Estimates, from a fitted model

For each compound: ML-estimated refraction index; ML-estimated bandgap [eV]; ML-estimated volume per atom [Å^3]; ML-estimated formation enthalpy [eV/atom]
Ca0.405Sr0.336Ba0.2564Pb0.0026F2 = 1.45 9.89 15.71 -4.2
Cl6 Er1 Sc1 = 1.74 5.23 28.2 -2.5
Hf0.68Cd0.32O2 = 2.09 4.29 12.08 -3.1
Br3 Rh1 (P2_1/c) = 2.60 1.54 25.7 -0.58
Cd2 Cr3 O12 Tl2 = 2.21 2.10 15.28 -1.5
Cl5 Li11 N2 = 1.80 3.28 14.88 -1.3
Br3 Co1 Rb1 (P6_3/mmc) = 1.83 2.88 29.4 -1.3
Cs2Rb4Se3O12 = 1.56 5.26 19.94 -1.6